README: all listed values are machine-learned estimates of what the stated method would give and should not be cited as calculations or measurements. Some random noise has been added.

The value we adopt for the ML-predicted HSE06 hybrid DFT binding energy E_b for neutral defects (energy released on pairing) of a Pd–Pt defect pair (Pd_i–Pt_i) in diamond cubic elemental silicon is 1.4 eV.
The binding energy (positive if they attract) (between neutral defects) obtained with ML-predicted HSE06 hybrid DFT for Pd_Si–Ni_Ge in zinc-blende Si0.5Ge0.5 (compositionally ordered alloy) is about 0.8 eV.
For the vacancy-centred Zn4V cluster in diamond cubic silicon with an interstitial S atom attached (remark: all defects neutral), ML-predicted HSE06 hybrid DFT gives the interstitial trapping energy as 4.9 eV.
For the Ag–Zr complex (Ag_i–Zr_i) in Ge, we find the ML-predicted HSE06 hybrid DFT E_bind (neutral pair from neutral constituents, positive means attraction) to be 1.22 eV.
Note on Zr at an interstitial site held at a cluster of two Zn substituted next to a vacancy in Ge: sequential binding energy (energy with which the preformed neutral cluster holds one further neutral interstitial) with ML-predicted HSE06 hybrid DFT is about 2.33 eV.
The ML-predicted HSE06 hybrid DFT number for the Eb for neutral defects (positive = bound) of Co on Si's site next to Nb on Si's site in zinc-blende SiGe (F-43m, an ordered alloy) is about 1.3 eV.
ML-predicted HSE06 hybrid DFT predicts the interstitial trapping energy for the complex formed when an extra Al atom between lattice sites joins a cluster of two In substituted next to a vacancy in silicon-I (remark: all defects neutral) to be 3.6 eV.
The binding energy (positive if they attract) (between neutral defects) obtained with ML-predicted HSE06 hybrid DFT for La on Ge's site next to interstitial Ta in diamond-cubic Ge (Fd-3m) is about 2.22 eV.
The total binding energy that ML-predicted HSE06 hybrid DFT assigns to the vacancy-centred As2P2V cluster in diamond cubic Si (Fd-3m) (remark: all defects neutral) is 7.2 eV.
The ML-predicted HSE06 hybrid DFT value of the binding energy (positive if they attract) (between neutral defects) for the B_i–Re_Ge center in α-germanium is 2.8 eV.
In the ML-predicted HSE06 hybrid DFT description of a defect pair of the Fe interstitial and In at a substitutional site in Ge, the complex binding energy (neutral defects, > 0 is attractive) is 0.69 eV.
Next is the vacancy-dopant cluster Sb2V in Si (silicon) (remark: all defects neutral), where ML-predicted HSE06 hybrid DFT puts the total cluster binding energy at 3.2 eV.
Evaluating the incremental binding energy (separate cluster and interstitial minus the combined complex, all neutral) for the complex formed when a single C interstitial joins a vacancy with two In on neighbouring lattice sites in germanium (Ge) with ML-predicted HSE06 hybrid DFT gives 4.2 eV.
What does ML-predicted HSE06 hybrid DFT give for the cumulative binding energy of a vacant site bordered by one As and three C in substitutional positions in diamond cubic Si (Fd$\bar{3}$m) (remark: all defects neutral)? about 3.39 eV.
Based on ML-predicted HSE06 hybrid DFT, the total binding energy (energy released on assembling the neutral cluster from isolated neutral defects) for a vacancy decorated with three Ga and one N on adjacent substitutional sites in α-Ge is estimated at 3.13 eV.
Based on ML-predicted HSE06 hybrid DFT, the binding energy (positive if they attract) (between neutral defects) for the Pd–Cr complex (Pd_i–Cr_Ge) in zinc-blende Si0.5Ge0.5 (F-43m, no. 216, ordered alloy) is estimated at about 1.44 eV.
For a monovacancy with two N substituted in its first shell in diamond cubic Si after capturing Fe at an interstitial site, ML-predicted HSE06 hybrid DFT gives the interstitial detachment energy (cost of moving the added interstitial far from the cluster, all species neutral) as about 1.5 eV.
